Machine-learning estimates for known or invented materials.

ML-r2SCAN+rVV10 run on amorphous silicon titanium calcium oxynitride (Ti/(Si+Ti+Ca) = 0.22, Ca/(Si+Ti+Ca) = 0.17, N/(N+O) = 0.17) (remark: a learned potential made the glass) finished: energy of formation = -2.77 eV atom⁻¹
ML-r2SCAN+rVV10 run on a-Te0.66Hf0.34O2 (remark: a learned potential made the glass) finished: energy of formation = -1.96 eV atom⁻¹
ML-r2SCAN+rVV10 run on a-In0.19As0.07Te0.17Se0.57 (remark: a learned potential made the glass) finished: energy of formation = -0.23 eV atom⁻¹
ML-r2SCAN+rVV10 run on amorphous silicon zirconium lanthanum oxynitride (Zr/(Si+Zr+La) = 0.34, La/(Si+Zr+La) = 0.21, N/(N+O) = 0.35) (remark: a learned potential made the glass) finished: energy of formation = -2.68 eV atom⁻¹
ML-DFT-r2SCAN run on Co0.44Fe0.44Al0.12 metallic glass (remark: a learned potential made the glass) finished: energy of formation = -0.02 eV atom⁻¹
ML-r2SCAN+rVV10 run on a-Si0.63N0.29O0.04H0.04 (density 1.536 g/cm³) (remark: a learned potential made the glass) finished: energy of formation = -0.36 eV atom⁻¹
ML-r2SCAN+rVV10 run on a-B0.47Si0.39Li0.14O1.55 (remark: a learned potential made the glass) finished: energy of formation = -2.72 eV atom⁻¹
ML-r2SCAN+rVV10 run on amorphous Ba62Ti26P7Zr5 oxide (remark: a learned potential made the glass) finished: energy of formation = -3.26 eV atom⁻¹
ML-r2SCAN+rVV10 run on amorphous Al75Mg22Si3 oxide (remark: a learned potential made the glass) finished: energy of formation = -3.17 eV atom⁻¹
ML-DFT-r2SCAN run on Fe0.79Co0.17P0.04 metallic glass (remark: a learned potential made the glass) finished: energy of formation = 0.05 eV atom⁻¹
ML-r2SCAN+rVV10 run on a-Ta0.45Al0.29Ti0.26O2.08 (remark: a learned potential made the glass) finished: energy of formation = -3.14 eV atom⁻¹
ML-DFT-r2SCAN run on Co0.73Ni0.15Sc0.12 metallic glass (remark: a learned potential made the glass) finished: energy of formation = 0.00 eV atom⁻¹